A fitted model's guesses for materials that may not exist (not first-principles results).

| crystal | space group | case | theory | remark | result |
|---|---|---|---|---|---|
| CsSrVS4 | P2_1/m | - | ML-r2SCAN+rVV10 | - | average electron effective mass 2.18 m0 |
| TiN on BAs(110) | - | - | ML-r²SCAN | - | interface energy per unit area 2.14 J/m² |
| La4Mg3Co2 | P2/m | neutral La vacancy, La-rich | ML-r²SCAN | - | defect formation enthalpy ΔH_f 1.79 eV |
| In0.1875Ga0.8125P0.8125Sb0.1875/In0.125Al0.875As0.125P0.875 on GaP0.5Sb0.5(001) | - | - | ML-HSE06+SOC | this method failed a lab check | valence band step from the second layer to the first layer 0.67 eV |
| KAcTl7Sb7S16 | P-1 | (-112) facet | ML-r²SCAN | - | E_vac − E_VBM 4.99 eV |
| KAgTe | Pnma | Pt on Ag's site, in the growth that favours it most | ML-r2SCAN+rVV10 with HSE06 band edges | further charges may be stable | formation energy ΔE_f with the Fermi level at the center of the bandgap 1.14 eV |
| tetragonal YSi2 (001)/tetragonal SnO2 (110) | - | - | ML-r2SCAN+rVV10 with HSE06 band edges | this method failed a lab check | electron barrier height -0.41 eV |
| NaLaAl4Si4 | P4/mmm | (113) facet | ML-r²SCAN | - | vacuum work function 3.89 eV |
| amorphous In33Zn45Se22 | - | - | ML-r2SCAN+rVV10 | a learned potential made the glass | energy of formation ΔE_f -0.19 eV per atom |
| HfSiS/1L-WSSe (Se side down) contact | - | - | ML-r2SCAN+rVV10 | - | W_ad (unrelaxed) 0.30 J/m² |
| Sc2AgCd8 | P4/mmm | - | ML-r²SCAN | - | B_0 67 GPa |
| Cu3Ga3Te4Se2 | C2 | Co_Cu center | ML-DD-RSH-CAM | further charges may be stable | trap level E_t − E_v (0/+) 1.30 eV |